compound; symmetry; case; functional; remark; (0/+) CTL above the VBM [eV]
Si; Fd-3m; Co_{Si}; ML-DFT (r2SCAN); further charges may be stable; 0.23
MgGa2GeN4; I-42m; substitutional vanadium on the magnesium site; ML-hybrid DFT (HSE06); further charges may be stable; 3.04
FrAc2SbTe2; P212121; Fr on Te's site; ML-DD-RSH-CAM; further charges may be stable; 1.17
CdGe2O5; P-1; N_{O}; ML-hybrid DFT (HSE06); further charges may be stable; 1.16